| Crystal | Space group | Theory | Mean linear thermal expansion coefficient at room temperature from r2SCAN [×10⁻⁶ K⁻¹] |
|---|---|---|---|
| orthorhombic Ca3YSi4 | Pmm2 | ML-r2SCAN, quasi-harmonic to first order | 12.2 |